Learned estimates of DFT results for materials that may not exist (not simulated directly)

Fm-3m VN(100) on Pna21 ZnCl2(110); ML-r²SCAN+rVV10 (remark: this method failed a lab check); work of separation: 0.59 J/m²
I41/amd YSi2(001) on F-43m AlSb(111)B, fit 2; ML-r²SCAN+rVV10 (remark: this method failed a lab check); work of separation: 1.40 J/m²
cubic MgS (100) on an orthorhombic K2S3 (110) substrate; ML-r²SCAN+rVV10 (remark: this method failed a lab check); work of separation: 0.29 J/m²
tetragonal Pd4Se (001) on an orthorhombic LaFeO3 (100) substrate; ML-r²SCAN+rVV10 (remark: this method failed a lab check); work of separation: 1.63 J/m²
fcc Pd (110) on a WC-type MoP (0001) substrate; ML-r²SCAN+rVV10 (remark: this method failed a lab check); work of separation: 4.95 J/m²
cubic Ar (111) on an orthorhombic Nb2C (011) substrate; ML-r²SCAN+rVV10 (remark: this method failed a lab check); work of separation: 0.31 J/m²
tetragonal TaP (101) on a cubic CaO (100) substrate; ML-r²SCAN+rVV10 (remark: this method failed a lab check); work of separation: 1.11 J/m²
orthorhombic Sr3P4 (010) on a fcc Cu (111) substrate, fit 2; ML-r²SCAN+rVV10 (remark: this method failed a lab check); work of separation: 1.46 J/m²
hexagonal Nb4AlC3 (0001) on a kesterite Cu2ZnSnS4 (100) substrate; ML-r²SCAN+rVV10 (remark: this method failed a lab check); work of separation: 3.04 J/m²
fcc Al (111) on a cubic CsH (100) substrate; ML-r²SCAN+rVV10 (remark: this method failed a lab check); work of separation: 0.40 J/m²
scheelite-type ZrGeO4 (001) on a cubic YMg (110) substrate, fit 3; ML-r²SCAN+rVV10 (remark: this method failed a lab check); work of separation: 2.76 J/m²
tetragonal ZrO2 (101) on a tetragonal BaSrTi2O6 (100) [perovskite (110)] substrate; ML-r²SCAN+rVV10 (remark: this method failed a lab check); work of separation: 1.86 J/m²
hexagonal Hf (10-11) on a cubic ScAuSn (100) substrate; ML-r²SCAN+rVV10 (remark: this method failed a lab check); work of separation: 2.83 J/m²
trigonal Ta2C (0001) on a cubic ScSb (100) substrate; ML-r²SCAN+rVV10 (remark: this method failed a lab check); work of separation: 2.93 J/m²
rhombohedral AlF3 (01-12) on an orthorhombic SrH2 (100) substrate; ML-r²SCAN+rVV10 (remark: this method failed a lab check); work of separation: 1.38 J/m²
cubic LaH2 (110) on a trigonal Mg3Nb6O11 (01-12) substrate; ML-r²SCAN+rVV10 (remark: this method failed a lab check); work of separation: 1.76 J/m²
hexagonal Sm (0001) on a cubic SrTl (110) substrate; ML-r²SCAN+rVV10 (remark: this method failed a lab check); work of separation: 1.64 J/m²
P63/mmc WS2(0001) on P42/mnm MgF2(100); ML-r²SCAN+rVV10 (remark: this method failed a lab check); work of separation: 0.22 J/m²
cubic LiZn (111) on a fcc Pd (100) substrate, fit 2; ML-r²SCAN+rVV10 (remark: this method failed a lab check); work of separation: 3.30 J/m²
trigonal Ni2In3 (01-11) on a hexagonal MoC (10-10) substrate, fit 2; ML-r²SCAN+rVV10 (remark: this method failed a lab check); work of separation: 2.60 J/m²
Im-3m V(100) on I4/m Nb5Te4(100); ML-r²SCAN+rVV10 (remark: this method failed a lab check); work of separation: 1.82 J/m²
I-42m Zr3GeO8(001) on F-43m BN(100); ML-r²SCAN+rVV10 (remark: this method failed a lab check); work of separation: 4.67 J/m²
monoclinic Pd7Se2 (001) on a hexagonal LiO (0001) substrate; ML-r²SCAN+rVV10 (remark: this method failed a lab check); work of separation: 1.11 J/m²
α-Ga (001) on a rhombohedral MnTiO3 (10-14) substrate; ML-r²SCAN+rVV10 (remark: this method failed a lab check); work of separation: 0.80 J/m²